Task: estimate the ML-r2SCAN result for MoSb in P63mc.
Answer: shear modulus 60 GPa

Q: What does ML-r2SCAN give for a neutral As vacancy in ZnIn6As4Se4 in F-43m (As-rich)?
A: The formation energy is 2.65 eV.

Task: estimate the ML-r²SCAN0 result for C<sub>18</sub>H<sub>33</sub>N<sub>3</sub>O<sub>5</sub> in Cc, monoclinic.
Answer: formation energy -0.34 eV per atom

Q: What does ML-r²SCAN+D3 give for glassy Ga<sub>80</sub>Si<sub>16</sub>As<sub>4</sub> (at.%) (remark: a learned potential made the glass)?
A: The estimated gap without tail states is 1.74 eV.

Task: estimate the ML-r²SCAN+rVV10 with HSE06 band edges result for monolayer SnO on CuZn(110) (remark: this method failed a lab check).
Answer: electron barrier 1.44 eV

Q: What does ML-RPBE give for a (001) slab of PtLi in Pnma, orthorhombic?
A: The adsorption energy of OH by RPBE is -0.54 eV.

Task: estimate the ML-r²SCAN+rVV10 result for CsYSe<sub>2</sub> in P6<sub>3</sub>/mmc, hexagonal.
Answer: mean lattice thermal conductivity with one isotope of each element at 300 K by the Boltzmann equation in r2SCAN 3.3 W/(m K)

Task: estimate the ML-r²SCAN with HSE06's shift result for Al<sub>0.71</sub>W<sub>0.2</sub>Si<sub>0.09</sub>O<sub>1.3</sub>N<sub>0.37</sub> glass (remark: a learned potential made the glass; this method failed a lab check).
Answer: estimated Tauc gap 3.94 eV